Formula  Space group  Method  Small-sphere absorption in water over the 400–700 nm range [μm²/μm³]
Ca$_2$Au$_4$ZnGe$_3$  P$\bar{4}$m2  ML-r²SCAN  20.9
Mn$_2$Pd$_4$SiIn  R$\bar{3}$m  ML-r²SCAN  25.2
Cu12O5  I4/m  ML-r²SCAN  12.2
Hf4Zn2CN  P-3m1  ML-r²SCAN  17.7
Ta$_3$NaAl  Pm$\bar{3}$m  ML-r²SCAN  14.1
ZrNbAs$_2$S$_2$  Imm2  ML-r²SCAN  9.2
Y$_4$AuPd$_2$  Cmmm  ML-r²SCAN  31.5
AuBi$_2$  P$\bar{3}$m1  ML-r²SCAN  7.50
Al$_2$In$_2$Ga$_2$NiRh$_3$  Pmc2$_1$  ML-r²SCAN  17.4
AlRhIr$_2$  Imma  ML-r²SCAN  11.7
Ti$_5$Au$_2$Sb$_2$  Cmce  ML-r²SCAN  15.7
Ba$_3$Zn$_{10}$Cu$_6$Si$_2$Pt$_4$  Cm  ML-r²SCAN  20.2
Sc$_6$Au$_5$P  P321  ML-r²SCAN  20.1
Y$_2$Zn$_2$Ge  C2/c  ML-r²SCAN  17.5
YMgPtAg  F$\bar{4}$3m  ML-r²SCAN  35.3
Sr$_2$Cu$_6$P$_3$  Cc  ML-r²SCAN  14.0
ScNb$_3$Ti$_2$  P$\bar{6}$2m  ML-r²SCAN  13.0
Ca$_2$ZrTa$_4$Nb  I4/mmm  ML-r²SCAN  17.6
BaZn8  I4/mmm  ML-r²SCAN  10.6
Sr$_3$Mg$_4$Mn$_2$In$_2$Ge$_2$C$_2$  Pmm2  ML-r²SCAN  15.0
La$_4$Y$_3$CuNi$_5$Ag  C222$_1$  ML-r²SCAN  17.3
Ca2LaIr  Cmcm  ML-r2SCAN+rVV10  22.8
Mn$_2$RhGa$_{16}$  P3m1  ML-r²SCAN  8.28
Ca$_2$Pd$_2$Hg  Fdd2  ML-r²SCAN  27.3
BaCuO2  P4/mmm  ML-r²SCAN  9.1
LaZn$_2$Si$_2$  P2$_1$/m  ML-r²SCAN  11.0
Ni$_{15}$BeSi$_{24}$  P3m1  ML-r²SCAN  11.7
Nb4TaN4  Pnma  ML-r²SCAN  13.4
La$_2$MgRh$_3$Sb$_4$  P$\bar{4}$m2  ML-r²SCAN  16.2
Be$_2$ZnPtO$_6$  Fm$\bar{3}$m  ML-r²SCAN  10.1
ScNi$_2$RhB  P4/mmm  ML-r²SCAN  13.8
GaPd$_4$Pt  C2/m  ML-r²SCAN  17.1